Surrogate-model predictions for real and hypothetical materials (not simulated directly)

| Compound | Space group | Case | Theory | Remark | Result |
|---|---|---|---|---|---|
| interface of Ge with Mg0.4375Cd0.5625S0.875Se0.0625Te0.0625, strained to Ge (110) | - | - | ML-HSE06 + SOC | this method failed a lab check | electron barrier from the first layer into the second -0.12 eV |
| La4Zr6As4S3 | P4/mmm | - | ML-r2SCAN+rVV10, from the Fermi surface | - | mean plasma frequency 3.37 eV |
| Dy2O2(SO4) | No. 15 | - | ML-HSE06 hybrid DFT | - | formation energy -2.89 eV/atom |
| ScAl3InAgAu10 | P4/mmm | - | ML-r2SCAN meta-GGA | - | bulk modulus 128 GPa |
| amorphous (Ta2O5)0.379(SiO2)0.621 | - | - | ML-r2SCAN meta-GGA | a learned potential made the glass | formation energy -2.93 eV/atom |
| amorphous Sn67Zr22Ge11 oxide | - | - | ML-r2SCAN+rVV10 | a learned potential made the glass | Young's modulus 124 GPa |
| TlSb2O6 (110) surface | No. 136 | - | an ML model of the study of adsorption in HSE06+D4 (starting from r2SCAN's structures) | - | adsorption energy of H by HSE06+D4 -1.87 eV |
| MnPaNpO6 | No. 15 | Pa(i) diffusion, ion charge: 2, path: the easiest | ML-HSE06 on a learned potential's paths | - | migration barrier 1.70 eV |
| Ge (111) with an YGa2 overlayer | - | - | ML-r2SCAN meta-GGA | - | interface energy 0.27 J/m² |
| HgP6ON10 | C2/m | - | ML-r2SCAN meta-GGA | - | hole mass 2.07 m_e |
| AgVBr3 | P63/mmc | - | ML-r2SCAN+U+rVV10 | - | hole mass 5.1 m_e |
| Ge2HgS3 | No. 72 | - | ML-r2SCAN meta-GGA | - | shear modulus 10.1 GPa |
| NaLiHgO2 (001) surface | No. 129 | - | ML-r2SCAN meta-GGA | - | ionization potential 4.20 eV |
| matlockite-structured LaOCl (001)–Re (0001) interface | - | - | ML-r2SCAN+rVV10 | this method failed a lab check | work of separation 0.59 J/m² |
| Ni2Al3 | No. 164 | pair of Al_Ni and Ni_Al antisite defects, charge: 0 | ML-r2SCAN meta-GGA | - | energy to exchange two nearby atoms 2.50 eV |
| amorphous Sn22Si24Se54 | - | - | ML-r2SCAN+D3 | a learned potential made the glass | formation energy -0.28 eV/atom |
| CoZrAg3 | No. 129 | - | ML-r2SCAN meta-GGA | - | estimated band gap 0.00 eV |
| Li11TaCo3WO14 (100) surface | No. 4 | - | ML-r2SCAN+U+rVV10 | - | ionization potential 3.99 eV |
| PbZnTe2 | No. 166 | - | ML-r2SCAN+rVV10 | - | electron effective mass 0.204 m_e |
| HgSnBr4 | No. 12 | - | ML-r2SCAN+rVV10 | - | shear modulus 6.5 GPa |
| CaBi2TiO6 | No. 146 | - | ML-r2SCAN meta-GGA | - | shear modulus 24.8 GPa |
| CuAlP2O6 | No. 146 | substitutional nitrogen impurity at the oxygen site (N(O)) | ML-HSE06 hybrid DFT | further charges may be stable | transition level above valence band (0/-1) 1.50 eV |
| YSc12Bi3Te24 (111) surface | No. 53 | - | ML-r2SCAN meta-GGA | - | surface energy 0.41 J/m2 |
| CaY5Ag6 (131) surface | No. 65 | - | ML-DFT (PBEsol) | - | work function 3.30 eV |